## Ba2Zn2Ga2Cr7Sn2O22 in P-3m1, at 300 K
ML-r²SCAN+U results
phonon thermal conductivity for a grain size of 100 nm: 3.93 W/mK